Estimates, from a fitted model

ML-estimated volume per atom [Å³]:
K2Sc0.25Fe0.75Si4O10F: 14.07
Zn2V2LiP3O15: 11.78
Y2SrGe3O10: 13.66
SnH10Hg4ClO2: 14.50
YTeI: 37.7
H6Yb6SINO3: 14.78
FeVF5·2H2O: 10.34
Cu2VTe3 (C2/m, monoclinic): 23.4